RhGe on 3C-SiC(001) by ML-r²SCAN => interfacial energy 1.24 J m⁻²